Approximate values: calculated results with some random noise added.

The approximate r2SCAN functional places the segregation energy at the deepest site for As dissolved in Co at 900 K at about -0.7 eV.
If approximate HSE06 + spin-orbit coupling is used for CdTe/Zn0.3125Cd0.125Mg0.5625Te on CdTe(001), the resulting hole barrier from the first layer into the second is 0.3 eV.
For the valence offset (film less substrate) of the MgF2(100)/ZnCO3(10-14) heterojunction, approximate r2SCAN+rVV10 with HSE06 band edges yields -2.48 eV.
For S on O's site next to Ta on Hf's site in monoclinic HfO2 (P21/c) (remark: S_O–Ta_Hf(+5) may not be converged; the host may rearrange around S_O–Ta_Hf(+5); a level of S_O–Ta_Hf may be missing), the metastable transition level below conduction band (+5/+4) at the approximate HSE06 level of theory is about 3.8 eV.
For reference, the approximate r2SCAN unrelaxed work of separation for Co3Ba on amorphous ZrO2 (remark: a learned potential made the glass) is 2.61 J/m².
Modelling Pm-3m Ti3InN(100) on P63/mmc AgAlO2(10-10) (remark: this method failed a lab check: a barrier's change between two metals on one substrate) with approximate r2SCAN+rVV10 with HSE06 band edges, one finds that the electron barrier is about 0.05 eV.
Density functional theory with approximate r2SCAN puts the unrelaxed work of separation for Pt deposited on a-ZrO2 (remark: a learned potential made the glass) at about 1.3 J/m².
